All values below are estimates from a machine-learned model of what the named method would give, not calculations or measurements. Some random noise has been added.

Property: binding energy; system: the first-neighbour pair formed by the Cr interstitial and the Co_i defect in Ge (remark: all defects neutral); estimated HSE06 value: 1.3 eV.
The short answer is that the estimated HSE06 defect-defect binding energy for the nearest-neighbour pair of the Si monovacancy and a single Br atom replacing Ge in SiGe (F-43m) (remark: all defects neutral) is 2.9 eV.
If you need the interfacial dopant segregation energy for Ge substituting for Si located at the Si(001)/Ni boundary (remark: an idealized interface), estimated r2SCAN gives -0.3 eV.
For a system consisting of the Ga_Ge substitutional defect placed at the Sc-on-Ge(111) interface (remark: an idealized interface), the estimated r2SCAN segregation energy (best interface site versus semiconductor bulk, negative values favour pile-up) is -0.3 eV.
Based on estimated r2SCAN, the segregation energy per dopant atom for one O atom in an interstitial position at the boundary between Si(001) and a film of amorphous Al2Mg2O5 (remark: an idealized interface; a learned potential made the glass) is estimated at about -1.28 eV.
The pair dissociation energy (energy needed to split the neutral pair into isolated neutral defects) for an extra Hf atom between lattice sites directly beside substitutional Mn on the Ga site in In0.5Ga0.5As, with In and Ga in alternate (001) planes (the real alloy is mostly random), according to estimated HSE06, is 1.8 eV.
Within the estimated r2SCAN+rVV10 approximation, the relaxed work of separation for TiAl(101) on AlF3(01-12) (rhombohedral trifluoride structure) with 0.20 ML of Cl where the two meet (remark: this method failed a lab check: a work of adhesion's change between two substrates) takes the value about 0.7 J/m².
Within the estimated HSE06 approximation, the binding energy for the nearest-neighbour configuration of a single F interstitial and a single Na atom replacing Ge in SiGe, ordered as zinc blende (the real alloy is random) (remark: all defects neutral) takes the value about 2.34 eV.
Entry for SiGe with the Nb_Ge substitutional defect sitting right next to an interstitial Ta atom: estimated HSE06 binding energy (cost of moving the two defects far apart, all species neutral) = about 1.4 eV.
The estimated r2SCAN result for the relaxed interfacial work of separation of Pd(001) in contact with wolframite-type InTaO4(-111) across an interface containing Al at 3/4 monolayer coverage (remark: not checked against measurements) is about 1.9 J/m2.
Estimated HSE06 binding energy for the nearest-neighbour pair of the Ga_N substitutional defect and one Cu atom in an interstitial position in orthorhombic Si2N2O (remark: all defects neutral): about 4.17 eV.
The short answer is that the estimated HSE06 binding energy (neutral pair relative to its separate neutral parts, positive if bound) for the 1NN complex of a single Ta atom replacing Zr with a single O vacancy in monoclinic ZrO2 is -0.4 eV.
The value we adopt for the estimated r2SCAN solute segregation energy (energy with the dopant at its preferred interface site less that with it in the semiconductor) of Te occupying one Si site at the interface of Si(110) with an overlayer of VSi2 (remark: an idealized interface) is -1.8 eV.
[estimated HSE06] The pair binding strength (energy by which the neutral pair lies below its separate neutral constituents) for a single Be atom replacing Si in the first coordination shell of Al at an interstitial site in α-quartz SiO2 is 9.44 eV.
The estimated HSE06 prediction for the binding energy of the added interstitial of Si containing the Pt_i defect attached to the Zn4V cluster (remark: all defects neutral) is about 2.2 eV.
